Within ML-r2SCAN, triclinic In$_{2}$O$_{11}$RaSr$_{7}$ [P-1] is found to have a mass-specific isochoric heat capacity at 298 K of 0.37 kJ/(kg K).
Within ML-HSE06, P$_\text{O}$ in monoclinic zirconium(IV) oxide (ZrO$_{2}$) [P2$_{1}$/c] (remark: further charges may be stable) is found to have a (-1/0) acceptor level below the conduction band of 2.1 eV.
Within ML-r2SCAN+rVV10, orthorhombic ClNiSe [Pmmn] is found to have a free-carrier plasma energy without interband screening of 2.9 eV.
monoclinic Ba$_{2}$CrNbO$_{6}$ [P2$_{1}$/c] was studied in ML-r2SCAN+U and HSE06, where its highest LO frequency of the IR-active modes equals 758 1/cm.